Surrogate-model predictions

When Mn replacing a Ga atom next to a Cu_i interstitial in wurtzite GaN is calculated with ML-HSE06, the pair binding energy (Mn_Ga(+1) + Cu_i(+1) → Mn_Ga–Cu_i(+2)) is 0.38 eV. We ran ML-estimated HSE06 on the first-neighbour pair formed by F on the P sublattice and Ca at a site normally held by In in zinc-blende InP (F-43m) and found that its binding energy (attraction positive) for Ca_In(-1) + F_P(+2) → Ca_In–F_P(+1) is 1.48 eV. When interstitial Pd in charge state +1 in HfO2 (Pca21) (polar orthorhombic) is calculated with ML-predicted r2SCAN, the migration enthalpy is 1.58 eV. When one S atom in place of a host O atom adjacent to one Na atom in place of a host Si atom in alpha-quartz SiO2 (P3221) is calculated with estimated HSE06, the fixed-charge binding energy for Na_Si(0) + S_O(+1) → Na_Si–S_O(+1) is 6.14 eV. When the Mo-on-Ga substitution with the Si_O substitutional defect as its nearest neighbour in β-Ga2O3 is calculated with ML-HSE06 (remark: shallow levels aren't counted), the 0/-1 thermodynamic level below the CBM is 0.83 eV. We ran surrogate HSE06 on a complex of Zn at a site normally held by Zr and In on the Zr sublattice at nearest-neighbour separation in baddeleyite (ZrO2) (remark: shallow levels aren't counted) and found that its transition level for +1/0 relative to the VBM is 0.44 eV. When the first-neighbour pair formed by one B atom in place of a host Al atom and S on the O sublattice in sapphire (Al2O3) is calculated with surrogate HSE06 (remark: shallow levels aren't counted), the +2/0 thermodynamic level (from VBM) is 1.92 eV. When a Nb atom occupying a B site beside substitutional As on the B sublattice in h-BN (P63/mmc) is calculated with ML-estimated HSE06, the fixed-charge binding energy for As_B(0) + Nb_B(0) → As_B–Nb_B(0) is 1 eV. When interstitial S atoms [-2] in zircon, ZrSiO4 is calculated with ML-estimated HSE06, the migration barrier is 0.37 eV. We ran ML-estimated HSE06 on a complex of phosphorus substituting for hafnium and an extra, interstitial fluorine atom in Hf0.5Zr0.5O2 in hafnia's polar orthorhombic form, with Hf and Zr in alternate (001) planes and found that its complex binding energy for total charge -4 is 0.26 eV. We ran estimated HSE06 on Ag on the Si site next to Te replacing a Si atom in diamond cubic Si (Fd-3m) (remark: shallow levels aren't counted) and found that its thermodynamic charge transition level (+2/+1) from the valence band is 0.03 eV. We ran estimated r2SCAN on Co migration by the vacancy mechanism in SiC (P63mc) (4H, on C's site, paired with a vacancy of C, charge -1) and found that its rate-limiting migration barrier is 3.94 eV. When the Be_In-Na_In pair in bixbyite In2O3 is calculated with estimated HSE06 (remark: shallow levels aren't counted), the thermodynamic -2/-3 level above the valence band is 2.22 eV. We ran ML-predicted HSE06 on F on Se's site next to interstitial F in 2H-WSe2 (P63/mmc) and found that its binding energy of the -1 complex is 0.54 eV. When H on interstitial sites with charge -1 in zinc-blende ZnTe is calculated with ML-predicted HSE06, the migration energy is 0.87 eV. We ran ML-predicted r2SCAN on Br on the O site paired with a O vacancy [+3] in anatase TiO2 and found that its migration barrier is 1.99 eV. We ran estimated HSE06 on Si substituting for C beside H at a C site in C (Fd-3m) and found that its binding energy associated with H_C(-3) + Si_C(0) → H_C–Si_C(-3) is 1.59 eV. When diffusion of interstitial vanadium in ordered zinc-blende SiGe (+3 charge state) is calculated with ML-DFT (r2SCAN), the migration barrier is 1.34 eV. When Mo(i), q = +4 in fluorite CaF2 is calculated with ML-estimated HSE06, the long-range migration barrier is 2.25 eV. We ran ML-r2SCAN on C substituting Ti and migrating via a Ti vacancy in Ti (hcp) and found that its long-range migration barrier is 1.44 eV. When the +2 state of Pt on interstitial sites in cuprite Cu2O is calculated with ML-estimated r2SCAN, the migration energy is 0.82 eV. When the Ga monovacancy and substitutional Sn on the Ga site side by side in zinc-blende GaP (F-43m) is calculated with ML-estimated HSE06 (remark: shallow levels aren't counted), the -1/-2 level, VBM-referenced is 0.84 eV. We ran ML-HSE06 on the Zr_La-H_i complex in hexagonal La2O3 (remark: shallow levels aren't counted) and found that its ε(0/-1) − E_V is 4.97 eV. We ran surrogate HSE06 on N on the O sublattice next to an extra Ni atom between lattice sites in C-type Y2O3 (remark: shallow levels aren't counted) and found that its thermodynamic charge transition level (+3/+2) from the valence band is 1.18 eV. When the W interstitial with charge 0 in GaAs (F-43m) (zinc-blende) is calculated with ML-r2SCAN, the energy barrier for diffusion (excluding formation) is 1.24 eV. When Nb on Mo's site next to Ti on Mo's site in molybdenite (MoS2) (P63/mmc) is calculated with ML-predicted HSE06 (remark: shallow levels aren't counted), the energy of the -2/-3 transition above the valence band top is 1.14 eV. When the Al vacancy and substitutional K on the Al site side by side in 2H-AlN is calculated with ML-HSE06, the reaction energy gain for K_Al(-2) + v_Al(-1) → K_Al–v_Al(-3) is 0.56 eV. We ran ML-predicted r2SCAN on In_Ti–V_Ti pair in TiC (Fm-3m) (rock-salt) and found that its migration energy is 5.34 eV. When substitutional S on the Ge sublattice next to an O atom at an interstitial site in Ge-I is calculated with ML-estimated HSE06, the charge-conserving binding energy for S_Ge(+1) + O_i(0) → S_Ge–O_i(+1) is 0.47 eV. When Ba migration by the vacancy mechanism in TiN (Fm-3m) (rock-salt, on Ti's site, paired with a vacancy of Ti) is calculated with ML-predicted r2SCAN, the migration barrier is 4.15 eV. We ran ML-predicted HSE06 on Li on Ge's site next to W on Ge's site in rutile GeO2 (remark: shallow levels aren't counted) and found that its transition level below conduction band (+2/+1) is 3.61 eV. When H interstitial carrying total charge -1 in wurtzite ZnO is calculated with surrogate HSE06, the migration enthalpy is 1.12 eV.